Estimates from a network trained on simulations for possibly hypothetical materials (not first-principles results).

crystal & symmetry & system & functional & remark & result \\
\hline
P6$_{3}$/mmc La (0001) on Pm-3n Nb$_{3}$Sn (100) & - & - & ML-r2SCAN+rVV10 & this method failed a lab check & work of separation 2.6 J/m² \\
Pd$_{5}$Zn$_{5}$Sb(0001) & No. 156 & - & ML-r2SCAN+rVV10 & - & surface energy 0.9 J/m² \\
ThS$_{2}$(110) & No. 62 & from the bulk band edges & ML-r2SCAN+rVV10 & - & ionization potential 6.1 eV \\
NaLi17O9 & Imm2 & - & ML-DFT (r2SCAN) & - & mean electron effective mass 0.7 electron masses \\
NiP on a 3C-SiC (110) substrate & - & - & ML-r2SCAN with HSE06 band edges & this method failed a lab check & electron barrier 0.5 eV \\
Ac$_{2}$Ti$_{2}$C$_{3}$ & No. 12 & - & ML-DFT (r2SCAN) & - & formation energy -0.4 eV per atom \\
Ga$_{2}$Bi$_{3}$Sb$_{3}$O$_{14}$ & No. 149 & - & ML-DFT (r2SCAN) & - & mean electron effective mass 0.9 electron masses \\
F-43m ZnS (100) on P4$_{1}$2$_{1}$2 Ti$_{5}$Si$_{4}$ (001) & - & - & ML-r2SCAN+rVV10 & this method failed a lab check & work of separation 2.5 J/m² \\
LaPb$_{3}$ on a Si (110) substrate, with interfacial Hf & - & - & ML-DFT (r2SCAN) & - & interface energy 0.4 J/m² \\
BiScTeO$_{6}$ & No. 163 & - & ML-DFT (r2SCAN) & without LO-TO splitting & highest zone-center phonon frequency 691 cm⁻¹ \\
LiIrAl$_{2}$ & No. 221 & - & ML-DFT (r2SCAN) & - & formation energy -0.8 eV per atom \\
Sb$_{27}$Se$_{73}$ glass (at.%) & - & - & an ML model of a learned potential & - & density 5.0 g/cm³ \\